Surrogate-model predictions

| Compound | Symmetry | System | Functional | Result |
|---|---|---|---|---|
| 4H-SiC | P63mc | Sn on Si's site next to interstitial O | ML-HSE06 hybrid DFT | pairing energy ((Sn_Si–Oᵢ)⁺¹ formed from Sn_Si⁰ + Oᵢ⁺¹, positive if bound) -0.1 eV |
| wurtzite AlN | P63mc | Nb on Al's site next to S on N's site | ML-HSE06 hybrid DFT | pairing energy ((Nb_Al–S_N)⁺² formed from Nb_Al⁺¹ + S_N⁺¹, positive if bound) -0.32 eV |
| monoclinic hafnium dioxide | P2₁/c, No. 14 | complex of a copper interstitial and a vanadium interstitial | ML-HSE06 hybrid DFT | pairing energy (neutral pair from neutral constituents, positive if bound) 1.01 eV |
| θ-Al2O3 | C2/m | K on Al's site next to N on O's site | ML-predicted HSE06 hybrid DFT | pairing energy ((K_Al–N_O)⁻² formed from K_Al⁻² + N_O⁰, positive if bound) 0.18 eV |
| alpha-quartz SiO2 | P3221 | P on Si's site next to interstitial Li | ML-estimated HSE06 hybrid DFT | pairing energy ((P_Si–Liᵢ)⁻² formed from P_Si⁻¹ + Liᵢ⁻¹, positive if bound) 0.44 eV |